These calculated values have been blurred a little, so none is exact.

The valence offset (film less substrate) obtained with approximate r2SCAN+rVV10 with HSE06 band edges for R-3 Ba2BiSbO6(11-20) on I-42d CuAlTe2(110) is -0.8 eV.
Turning to the Ti–vacancy pair moving on the Cu sublattice in Cu, the approximate r2SCAN meta-GGA vacancy formation energy amounts to 1.7 eV.
[approximate HSE06 hybrid DFT] The binding energy (positive if they attract) (Si_Hf(+2) + Ti_Hf(0) → Si_Hf–Ti_Hf(+2)) for the Si–Ti complex (SiHf–TiHf) in hafnon (HfSiO4) (remark: the host may rearrange around Si_Hf–Ti_Hf(+2); the host may rearrange around Si_Hf(+2)) is 0.3 eV.
Note on a Σ27(115) grain boundary in Cu with substitutional S at the loose site (2-fold supercell): segregation energy per defect with approximate r2SCAN (Ansatz, on a learned potential's structure, mesh ang: 45) is -0.76 eV.
